Surrogate-model predictions

crystal; theory; remark; ideal work of separation (W_sep) [J/m2]
NdHg(110) (Pm-3m) on top of Sc2Si2O7(110) (C2/m); surrogate r2SCAN+rVV10; this method failed a lab check: work of separation; 1
NiTe2(0001) (P-3m1) on top of InS(010) (Pnnm); surrogate r2SCAN+rVV10; this method failed a lab check: work of separation; 0.3